Estimated by a model fitted to DFT

Nb2Se(100)/lithium hydroxide (001) junction | estimated r2SCAN+rVV10 (remark: this method failed a lab check: work of separation) | work of separation 0.4 J/m²
iron platinum (100)/bismuth oxyfluoride (001) junction | estimated r2SCAN+rVV10 (remark: this method failed a lab check: work of separation) | work of separation 0.9 J/m²
cubic lanthanum(100)/ruthenium(10-11) junction | estimated r2SCAN+rVV10 | work of separation 3.9 J/m²
hexagonal cobalt(10-10)/ZrIr3(100) junction | estimated r2SCAN+rVV10 | work of separation 4.6 J/m²
monoclinic molybdenum dioxide (100)/MgPSe3(0001) junction | estimated r2SCAN+rVV10 (remark: this method failed a lab check: work of separation) | work of separation 0.4 J/m²
titanium diboride (0001)/sodium(110) junction | estimated r2SCAN+rVV10 | work of separation 1.9 J/m²
cerium(001) deposited on corundum-structured alumina(0001) | estimated r2SCAN+rVV10 (remark: this method failed a lab check: a work of adhesion's change between two substrates) | work of separation 1.9 J/m²
cubic gallium nitride (110)/Ba2ZnAs2(010) junction | estimated r2SCAN+rVV10 | work of separation 0.9 J/m²